Surrogate-model predictions

Task: estimate the estimated r2SCAN+rVV10 result for I-4 Zr3Te(100) on P-3m1 MgBe2N2(10-11) (remark: this method failed a lab check: work of separation).
Answer: work of separation 1.16 J/m²

Q: What does estimated r2SCAN+rVV10 give for the interface between CuPd(110) and rutile-type TiO2(101) (remark: this method failed a lab check: a work of adhesion's change between two substrates)?
A: The work of separation is 1.13 J/m².

Task: estimate the estimated r2SCAN+rVV10 result for the cubic InAs(100)/anti-K2NiF4-type Ca4P2O(001) interface.
Answer: work of separation 0.97 J/m²

Q: What does estimated r2SCAN+rVV10 give for Fm-3m Rh(110) on Pa-3 RuTe2(100) (remark: this method failed a lab check: work of separation)?
A: The work of separation is 2.37 J/m².

Q: What does estimated r2SCAN+rVV10 give for the hexagonal NbN(10-10)/FeB-type ZrGe(001) interface?
A: The work of separation is 1.78 J/m².

Task: estimate the estimated r2SCAN+rVV10 result for Fddd RuAl2(001) on Ibam SiS2(010).
Answer: work of separation 0.47 J/m²

Task: estimate the estimated r2SCAN+rVV10 result for the D0a Cu3Al(001)/orthorhombic Y3Ge4(001) interface.
Answer: work of separation 2.2 J/m²

Task: estimate the estimated r2SCAN+rVV10 result for K(110) on SnO2(100) (rutile structure) (remark: this method failed a lab check: a work of adhesion's change between two substrates).
Answer: work of separation 1.44 J/m²

Task: estimate the estimated r2SCAN+rVV10 result for the tetragonal HfH2(112)/orthorhombic LaScO3(001) interface (remark: this method failed a lab check: work of separation).
Answer: work of separation 2.35 J/m²

Task: estimate the estimated r2SCAN+rVV10 result for the orthorhombic V2C(010)/trigonal Ni2In3(10-10) interface.
Answer: work of separation 3.62 J/m²

Task: estimate the estimated r2SCAN+rVV10 result for the hexagonal MoN(10-10)/bcc Cr(100) interface.
Answer: work of separation 3.87 J/m²

Q: What does estimated r2SCAN+rVV10 give for the hexagonal Cr2AlC(0001)/trigonal V6C5(0001) interface?
A: The work of separation is 6.36 J/m².

Q: What does estimated r2SCAN+rVV10 give for the rutile-type IrO2(100)/half-Heusler HoNiSb(110) interface (remark: this method failed a lab check: work of separation)?
A: The work of separation is 3.43 J/m².

Q: What does estimated r2SCAN+rVV10 give for Fd-3m HfMo2(100) on P63/mmc Ti2AlC(0001)?
A: The work of separation is 4.26 J/m².

Task: estimate the estimated r2SCAN+rVV10 result for the interface between Cr(110) and NbC(110) (remark: this method has passed no lab check, and failed one on pairs that react).
Answer: work of separation 4.35 J/m²

Q: What does estimated r2SCAN+rVV10 give for the cubic SrHg(100)/cubic YMg(111) interface?
A: The work of separation is 2.18 J/m².